Estimated by a model fitted to DFT

* Pd(111) on Ta2Si(112) (CuAl2 structure): ML-r2SCAN+rVV10 (remark: this method has passed no lab check, and failed one on pairs that react) work of separation 4.5 J m⁻²
* Pm-3m SrHg(110) on P63/mcm Zr5Si3(10-10): ML-r2SCAN+rVV10 work of separation 2.1 J m⁻²
* film of rhombohedral MoB₂(101̄4) on cubic TmMg(100): ML-r2SCAN+rVV10 work of separation 3.3 J m⁻²
* film of cubic LuRh₂(111) on cubic InSb(111)A: ML-r2SCAN+rVV10 (remark: this method failed a lab check: work of separation) work of separation 2.4 J m⁻²
* film of cubic TmAu(111) on cubic RhSi(111): ML-r2SCAN+rVV10 work of separation 3.2 J m⁻²
* P63/mmc Ru(0001) on P6/mmm HfB2(10-11): ML-r2SCAN+rVV10 work of separation 4.6 J m⁻²
* film of hexagonal PdTe(0001) on tetragonal HfSiS(001): ML-r2SCAN+rVV10 work of separation 0.9 J m⁻²
* Pm-3m KMgF3(100) on P-31m BaSb2O6(10-12): ML-r2SCAN+rVV10 work of separation 0.9 J m⁻²